# A fitted model's guesses for possibly hypothetical materials

Formula, Space group, Functional, Remark, Predicted band gap [eV]
silver ruthenium gallium selenide AgRu4GaSe8, No. 216, ML-r2SCAN meta-GGA, -, 0.00
KSrHo2O6, Cm, ML-r2SCAN meta-GGA, 4f levels left out, 1.50
zirconium tantalum silicide ZrTa4Si2, No. 136, ML-revTPSS, -, 0.00
La2Ga4Cu2Sn9Pd6, No. 54, ML-r2SCAN meta-GGA, -, 0.00
intermetallic YScAu6, No. 25, ML-r2SCAN meta-GGA, -, 0.00
Sc21Cu2HgTe7Se24, No. 221, ML-r2SCAN+rVV10, -, 0.00
intermetallic IrPdInAl, No. 99, ML-r2SCAN meta-GGA, -, 0.00
niobium platinum selenide Nb2Pt3Se7, No. 65, ML-r2SCAN+rVV10, -, 0.00
rubidium beryllium fluoride RbBeF3, No. 62, ML-r2SCAN meta-GGA, -, 7.71
zinc indium selenide, No. 10, ML-r2SCAN+rVV10, -, 1.08
Ca4Zr3Zn3Cu2Sn6, No. 194, ML-r2SCAN meta-GGA, -, 0.00
intermetallic SrAu2In2, No. 139, ML-r2SCAN meta-GGA, -, 0.00